Within ML-r2SCAN+rVV10, VFeSb(110) on a SrGd2O4(001) substrate (remark: this method failed a lab check) is found to have a work of separation of 1.5 J/m².

Ca2ZnN2(110) on an yttrium platinum antimonide (110) substrate was studied in ML-r2SCAN+rVV10 (remark: this method failed a lab check), where its work of separation equals 1.3 J/m².

Within ML-r2SCAN+rVV10, Pm-3m PdCu3(100) on R-3m Bi2Te2Se(0001) (remark: this method failed a lab check) is found to have a work of separation of 1.3 J/m².

praseodymium oxyiodide (001) on a gold(I) iodide (001) substrate was studied in ML-r2SCAN+rVV10 (remark: this method failed a lab check), where its work of separation equals 0.2 J/m².

Within ML-r2SCAN+rVV10, LaRh2(100) on an arsenic telluride (100) substrate (remark: this method failed a lab check) is found to have a work of separation of 2.6 J/m².

Within ML-r2SCAN+rVV10, chromium tetraboride (100) on a body-centered cubic tungsten(100) substrate, coincidence cell 2 (remark: this method failed a lab check) is found to have a work of separation of 6.4 J/m².

Fm-3m SrO(100) on F-43m CdS(110) was studied in ML-r2SCAN+rVV10 (remark: this method failed a lab check), where its work of separation equals 0.6 J/m².

Ia-3 Gd2O3(110) on Fm-3m Rb2S(110) was studied in ML-r2SCAN+rVV10 (remark: this method failed a lab check), where its work of separation equals 0.8 J/m².

Within ML-r2SCAN+rVV10, SrNbO3(010) on a magnesium(0001) substrate, coincidence cell 2 (remark: this method failed a lab check) is found to have a work of separation of 1.3 J/m².

Within ML-r2SCAN+rVV10, bismuth selenide (0001) on a cuprous oxide (111) substrate (remark: this method failed a lab check) is found to have a work of separation of 0.7 J/m².

manganese arsenide (10-10) on a titanium carbide (100) substrate was studied in ML-r2SCAN+rVV10 (remark: this method failed a lab check), where its work of separation equals 1.3 J/m².

Within ML-r2SCAN+rVV10, La4Ti3O12(0001) on a neodymium niobate (110) substrate, coincidence cell 2 (remark: this method failed a lab check) is found to have a work of separation of 1.8 J/m².

beryllium aluminate (101) on a ruthenium(10-10) substrate, coincidence cell 3 was studied in ML-r2SCAN+rVV10 (remark: this method failed a lab check), where its work of separation equals 2.2 J/m².

P63/mmc Mg(10-10) on I-42d ZnGeAs2(101) was studied in ML-r2SCAN+rVV10 (remark: this method failed a lab check), where its work of separation equals 1.2 J/m².

tristrontium silicate (110) on a LiTa3O8(110) substrate was studied in ML-r2SCAN+rVV10 (remark: this method failed a lab check), where its work of separation equals 1.6 J/m².

La10Si8O3(10-10) on a ZrRu(110) substrate was studied in ML-r2SCAN+rVV10 (remark: this method failed a lab check), where its work of separation equals 2.8 J/m².

Pm-3m NiAl(110) on C2/m Y2Si2O7(110) was studied in ML-r2SCAN+rVV10 (remark: this method failed a lab check), where its work of separation equals 1.0 J/m².

Fm-3m SrF2(111) on I-42m Zr3GeO8(001) was studied in ML-r2SCAN+rVV10 (remark: this method failed a lab check), where its work of separation equals 1.1 J/m².

Within ML-r2SCAN+rVV10, cobalt aluminide (110) on a ruthenium(0001) substrate (remark: this method failed a lab check) is found to have a work of separation of 5.0 J/m².

I-42d AgGaTe2(110) on C2221 BaNb2O6(010) was studied in ML-r2SCAN+rVV10 (remark: this method failed a lab check), where its work of separation equals 0.5 J/m².

Within ML-r2SCAN+rVV10, InGaP2(100) [zincblende (110)] on an orthorhombic strontium zirconate (010) substrate (remark: this method failed a lab check) is found to have a work of separation of 0.9 J/m².

gallium(001) on a Ta2GaC(0001) substrate was studied in ML-r2SCAN+rVV10 (remark: this method failed a lab check), where its work of separation equals 3.7 J/m².

Within ML-r2SCAN+rVV10, MgAg(100) on a FeNi(001) substrate (remark: this method failed a lab check) is found to have a work of separation of 3.0 J/m².

Within ML-r2SCAN+rVV10, lithium bromide (110) on a cubic gallium nitride (111)A substrate (remark: this method failed a lab check) is found to have a work of separation of 1.2 J/m².